Machine-learning estimates, not calculations

Crystal	Space group	System	Theory	Result
ordered Hf0.5Zr0.5O2	Pc, #7	pair made of a Si dopant on a Hf site and a Ta dopant on a Zr site, ordered alloy structure	ML-predicted HSE06	binding energy (positive if they attract) (Si_Hf(-2) + Ta_Zr(0) → Si_Hf–Ta_Zr(-2)) 0.24 eV
anatase titanium(IV) oxide	I4_1/amd, #141	pair made of an In dopant on a Ti site and an Y dopant on a Ti site	estimated HSE06	binding energy (positive if they attract) (Fermi level at the conduction band's bottom) -0.14 eV
wurtzite gallium mononitride	-	pair made of a Be interstitial and a Cl interstitial	ML-estimated HSE06	binding energy (positive if they attract) (Be_i(+2) + Cl_i(+1) → Be_i–Cl_i(+3)) -0.51 eV
α-quartz silicon(IV) oxide	P3_221, #154	pair made of a Ge dopant on a Si site and a Sc dopant on a Si site	surrogate HSE06	binding energy (positive if they attract) (Ge_Si(0) + Sc_Si(+1) → Ge_Si–Sc_Si(+1)) 0.17 eV
monoclinic ZrO2	P21/c	Al on Zr's site next to Sn on Zr's site	ML-predicted HSE06	binding energy (positive if they attract) (Al_Zr(0) + Sn_Zr(0) → Al_Zr–Sn_Zr(0)) 0.18 eV
4H-SiC	P63mc	P on C's site next to Re on C's site	estimated HSE06	binding energy (positive if they attract) (Fermi level at the valence band's top) -1.18 eV
theta-aluminum(III) oxide	C2/m, #12	pair made of a Li dopant on an Al site and a N interstitial	ML-predicted HSE06	binding energy (positive if they attract) (Li_Al(0) + N_i(+2) → Li_Al–N_i(+2)) 2.06 eV
zinc-blende Si0.5Ge0.5	F-43m, #216	pair made of an Al dopant on a Si site and a Sr dopant on a Ge site, ordered alloy structure	estimated HSE06	binding energy (positive if they attract) (Al_Si(-1) + Sr_Ge(+1) → Al_Si–Sr_Ge(0)) 0.75 eV
indium gallium zinc oxide	P2/m, #10	pair made of a Sn dopant on a Ga site and a Ti dopant on a Ga site, ordered alloy structure	estimated HSE06	binding energy (positive if they attract) (between neutral defects) -0.29 eV
diamond-cubic Ge	Fd-3m	N on Ge's site next to P on Ge's site	estimated HSE06	binding energy (positive if they attract) (N_Ge(-1) + P_Ge(+1) → N_Ge–P_Ge(0)) 1.1 eV
molybdenite (moly disulfide)	P6_3/mmc, #194	pair made of a Cl dopant on a S site and a La dopant on a Mo site	ML-predicted HSE06	binding energy (positive if they attract) (Cl_S(+1) + La_Mo(-1) → Cl_S–La_Mo(0)) 0.92 eV
monoclinic hafnium(IV) oxide	-	pair made of a Be dopant on a Hf site and an I dopant on an O site	ML-HSE06	binding energy (positive if they attract) (between neutral defects) 6.82 eV
bixbyite In2O3	Ia-3	Cl on O's site next to interstitial Cu	ML-HSE06	binding energy (positive if they attract) (between neutral defects) -0.21 eV
ZB gallium monoarsenide	-	pair made of a Cd dopant on a Ga site and a Ga vacancy	ML-estimated HSE06	binding energy (positive if they attract) (Fermi level at mid-gap) -0.12 eV
wurtzite zinc monoxide	P6_3mc, #186	pair made of a Ga dopant on a Zn site and a Zr dopant on a Zn site	ML-predicted HSE06	binding energy (positive if they attract) (Ga_Zn(+1) + Zr_Zn(+2) → Ga_Zn–Zr_Zn(+3)) -0.87 eV
h-boron nitride	P6_3/mmc, #194	pair made of an Al dopant on a B site and a Ga dopant on a B site	surrogate HSE06	binding energy (positive if they attract) (Al_B(0) + Ga_B(0) → Al_B–Ga_B(0)) -0.1 eV